Q: What does an ML model of the study of a defect (r2SCAN, against HSE06's band edges) give for the lithium interstitial (Li_i) in Ge3Si (P-4m2, #115) (remark: further charges may be stable)?
A: The defect's formation energy in mid-gap, under the growth that favours it is 0.6 eV.